Estimates, from a fitted model

# ML-estimated lattice parameter a [Angstrom]; ML-estimated bulk modulus B [gigapascals]
TlO (Pm-3m): 4.153 69
strontium calcium cobalt nitride (Sr4.75Ca0.25Co2N4) (#130): 10.06 63
Fe3 Ge3 O12 Se2 (#230): 9.42 81
cobalt ruthenium silicide (Co0.23Ru0.77Si) (#198): 5.367 216
As2 S8 Ta1 (#118): 9.39 14.2
Ni4 Sb9 Sn3 (#204): 9.47 81
La0.743Fe3IrSb12 (Im-3): 9.69 94
terbium nickel arsenide (TbNi4As2) (#136): 7.52 146